Machine-learning estimates, not calculations

At the ML-predicted r2SCAN+rVV10 level, R-3m BaSiF6(11-20) on P63mc InN(0001)B shows an ideal work of separation of 0.7 J m⁻².
According to ML-predicted r2SCAN+rVV10, cubic TbHg(100) deposited on zircon-type NbBO₄(110) (remark: this method failed a lab check: work of separation) has an ideal work of separation of 2.68 J m⁻².
According to ML-predicted r2SCAN+rVV10, FeB-type ZrGe(010) deposited on orthorhombic TiSi(110) has an ideal work of separation of 2.35 J m⁻².
According to ML-predicted r2SCAN+rVV10, Sn(100) bonded to FeB-structured TiSi(110) (remark: this method has passed no lab check, and failed one on pairs that react) has an ideal work of separation of 1.59 J m⁻².
At the ML-predicted r2SCAN+rVV10 level, trigonal GeO₂(101̄0) deposited on rhombohedral RbLuO₂(0001) shows an ideal work of separation of 0.99 J m⁻².
At the ML-predicted r2SCAN+rVV10 level, Fe(110) bonded to GeO₂(110) (rutile type) (remark: this method failed a lab check: a work of adhesion's change between two substrates) shows an ideal work of separation of 1.88 J m⁻².
According to ML-predicted r2SCAN+rVV10, MgCu2-type YPt₂(100) deposited on TiO₂(112) [I4₁/amd] (remark: this method failed a lab check: work of separation) has an ideal work of separation of 2.24 J m⁻².
According to ML-predicted r2SCAN+rVV10, P21/c MoO2(100) on Pbcm PbO(100) (remark: this method failed a lab check: work of separation) has an ideal work of separation of 0.45 J m⁻².
At the ML-predicted r2SCAN+rVV10 level, cubic TbHg(100) deposited on cubic Si(100) (remark: this method failed a lab check: work of separation) shows an ideal work of separation of 3.22 J m⁻².
At the ML-predicted r2SCAN+rVV10 level, cubic ThN(100) deposited on cubic LaTe(100) shows an ideal work of separation of 1.01 J m⁻².
According to ML-predicted r2SCAN+rVV10, Pb(111) on CaO(110) (rock salt structure) (remark: this method failed a lab check: a work of adhesion's change between two substrates) has an ideal work of separation of 0.92 J m⁻².
According to ML-predicted r2SCAN+rVV10, orthorhombic InSbS₃(001) deposited on tetragonal SnO(001) has an ideal work of separation of 0.27 J m⁻².